Note: every value here is a machine-learned estimate of the named method's result; none was calculated or measured. Some random noise has been added.

The value we adopt for the ML-estimated HSE06 neutral-state binding energy of BAs (F-43m) in which a single As vacancy has captured the Au_i defect is 5.83 eV.
The short answer is that the ML-estimated HSE06 complex binding energy (sum of the two neutral formation energies minus that of the neutral pair) for Cl on the N sublattice as a nearest neighbour of the O_N substitutional defect in GaN (P63mc) is about 0.9 eV.
ML-estimated HSE06 pair dissociation energy (energy needed to split the neutral pair into isolated neutral defects) for the first-neighbour pair formed by the Bi-on-As substitution and a single Cr atom replacing In in In0.5Ga0.5As, with In and Ga in alternate (001) planes (the real alloy is mostly random): -0.1 eV.
Within ML-estimated HSE06, the defect binding energy (pair and separate parts all uncharged, positive means bound) for the O-on-S substitution with Be on the Zn sublattice as its nearest neighbour in zinc-blende ZnS comes to about 0.6 eV.
Our ML-estimated HSE06 estimate of the pair binding energy for one Ge atom in place of a host In atom and a single N interstitial side by side in In2O3 (Ia-3) (remark: all defects neutral) is 1.4 eV.
According to ML-estimated HSE06, the binding energy (energy released when two neutral defects form a neutral pair) for the nearest-neighbour pair of the Mo-on-Ca substitution and a single Si atom replacing F in fluorite CaF2 equals 5.6 eV.
For the Zn_i defect and substitutional Ta on the Zr site side by side in zircon, ZrSiO4, the complex binding energy (sum of the two neutral formation energies minus that of the neutral pair) expected from ML-estimated HSE06 is -0.04 eV.
The ML-estimated HSE06 functional places the binding energy (neutral pair relative to its separate neutral parts, positive if bound) for InGaZnO4 containing a single Te atom replacing O and Sb at a site normally held by Zn as nearest neighbours at about 0.1 eV.
The ML-estimated HSE06 data give the binding energy (drop in energy from two distant neutral defects to one neutral pair) for zinc-blende CdTe with substitutional As on the Cd site sitting right next to one Sb atom in place of a host Te atom as 1.9 eV.
Q: What is the ML-estimated HSE06 defect binding energy (pair and separate parts all uncharged, positive means bound) for a defect pair in SrTiO3 with Fe at an interstitial site next to interstitial Nb? A: 1.1 eV.
The ML-estimated HSE06 prediction for the neutral binding energy (referenced to the two isolated neutral defects, positive if pairing is favoured) of HfSiO4 with the Ru-on-Si substitution sitting right next to Co occupying one Si site is 0.96 eV.
ML-estimated HSE06 puts the neutral-pair binding energy (positive when the pair is more stable than its separate neutral parts) for a single Co interstitial as a nearest neighbour of one Hf atom in an interstitial position in CeO2 at 0.59 eV.
The neutral-pair binding energy that ML-estimated HSE06 assigns to the nearest-neighbour pair of an empty Mo lattice site and the Na adatom in monolayer MoS2 is about 2.52 eV.
The short answer is that the ML-estimated HSE06 neutral-pair binding energy (positive when the pair is more stable than its separate neutral parts) for one Zr atom in an interstitial position immediately neighbouring the La_Zn substitutional defect in zinc-blende ZnS is 0.3 eV.
Within ML-estimated HSE06, the pair stabilization energy (energy saved by combining two neutral defects into a neutral complex) for a defect pair in 3C-SiC with an extra Na atom between lattice sites next to O at a site normally held by C comes to 2.54 eV.
Result for a defect pair in GaP (F-43m) with a single S atom replacing P next to Cu on the Ga sublattice, ML-estimated HSE06 level, pairing energy (isolated neutral defects minus neutral pair, positive if bound): about 2.1 eV.
